Approximate values from a learned model.

Calculations on In$_{7}$LuGeO$_{8}$ (No. 216) with ML-r2SCAN yield a piezoelectric stress coefficient e$_{33}$ maximized over crystal orientation of 0.5 C/m2. With ML-r²SCAN+rVV10 and r²SCAN, we obtain for Pb4SiS6 (Cc) a piezoelectric stress coefficient e$_{33}$ maximized over crystal orientation of 1.5 C/m2. With ML-r2SCAN, we obtain for Hf$_{2}$Fe$_{2}$InBi (No. 122) a piezoelectric stress coefficient e$_{33}$ maximized over crystal orientation of 0.7 C/m2. With ML-r2SCAN, we obtain for Ga8SbAs7 (F-43m) a piezoelectric stress coefficient e$_{33}$ maximized over crystal orientation of 0.3 C/m2. With ML-r²SCAN and HSE06, we obtain for La$_{2}$Th$_{2}$O$_{7}$ (No. 92) a piezoelectric stress coefficient e$_{33}$ maximized over crystal orientation of 0.0 C/m2. With ML-r²SCAN+rVV10 and r²SCAN, we obtain for Na$_{6}$TaAsSe$_{8}$ (No. 115) a piezoelectric stress coefficient e$_{33}$ maximized over crystal orientation of 0.3 C/m2. Calculations on Cu$_{3}$PTe$_{2}$S$_{2}$ (No. 31) with ML-r2SCAN yield a piezoelectric stress coefficient e$_{33}$ maximized over crystal orientation of 0.2 C/m2. Calculations on Ba$_{9}$Li$_{12}$CdAs$_{14}$ (No. 5) with ML-r²SCAN+rVV10 and r²SCAN yield a piezoelectric stress coefficient e$_{33}$ maximized over crystal orientation of 0.2 C/m2. With ML-r2SCAN, we obtain for Ag2AlBSe4 (I-4) a piezoelectric stress coefficient e$_{33}$ maximized over crystal orientation of 0.3 C/m2. With ML-r²SCAN and HSE06, we obtain for Er$_{2}$Ge$_{2}$O$_{7}$ (No. 1) a piezoelectric stress coefficient e$_{33}$ maximized over crystal orientation of 0.8 C/m2. Calculations on MgGaI$_{4}$ (No. 112) with ML-r2SCAN yield a piezoelectric stress coefficient e$_{33}$ maximized over crystal orientation of 0.1 C/m2. Calculations on Cd$_{2}$Cu$_{3}$SiAu$_{3}$S$_{16}$ (No. 121) with ML-r2SCAN yield a piezoelectric stress coefficient e$_{33}$ maximized over crystal orientation of 0.3 C/m2. With ML-r2SCAN, we obtain for Ca$_{3}$Gd$_{4}$O$_{9}$ (No. 22) a piezoelectric stress coefficient e$_{33}$ maximized over crystal orientation of 0.1 C/m2. With ML-r2SCAN, we obtain for TiCoCu$_{8}$Se$_{8}$ (No. 1) a piezoelectric stress coefficient e$_{33}$ maximized over crystal orientation of 0.1 C/m2. With ML-r2SCAN, we obtain for Ag$_{2}$BiAlSe$_{4}$ (No. 121) a piezoelectric stress coefficient e$_{33}$ maximized over crystal orientation of 0.4 C/m2. Calculations on AlNi$_{2}$Au$_{3}$F$_{16}$ (No. 38) with ML-r2SCAN yield a piezoelectric stress coefficient e$_{33}$ maximized over crystal orientation of 0.1 C/m2.